Properties predicted by machine learning for materials that may not exist (not simulated directly)

With ML-HSEsol, we obtain for Mg24CoN15 (#148) an estimated band gap of 1.81 eV. With ML-HSE06, we obtain for Hg3Te4Pt2S5 (#12) an estimated band gap of 0.41 eV. With ML-HSE06, we obtain for Ca2YW2O8(AsO4) (I41/a) an estimated band gap of 5.55 eV. Calculations on Ag4InF8 (#166) with ML-HSE06 yield an estimated band gap of 0.00 eV. Calculations on Al4Si3S12 (I-43d) with ML-HSE06 yield an estimated band gap of 3.70 eV. Calculations on Ca2O3 (#14) with ML-HSE06 yield an estimated band gap of 5.23 eV. With ML-HSE06, we obtain for K2Li2CdSbAs (#160) an estimated band gap of 0.99 eV. Calculations on InSbSe (#6) with ML-HSE06 yield an estimated band gap of 1.44 eV. With ML-HSE06, we obtain for BiHgO2Br (#107) an estimated band gap of 2.37 eV. With ML-HSE06, we obtain for CaClBr (Pc) an estimated band gap of 6.24 eV. Calculations on CoPdIrO6 (#163) with ML-HSE06 yield an estimated band gap of 0.70 eV. With ML-HSE06, we obtain for CsK3CdAsP (#160) an estimated band gap of 1.29 eV. With ML-HSE06, we obtain for ScAlSiO5 (#62) an estimated band gap of 6.44 eV. Calculations on Hg3TaSe3S (#160) with ML-HSE06 yield an estimated band gap of 0.06 eV. With ML-HSE06, we obtain for Ba2BiIrO6 (Fm-3m) an estimated band gap of 0.83 eV. Calculations on C12H15SnN3O5 (#2) with ML-HSE06 yield an estimated band gap of 3.83 eV.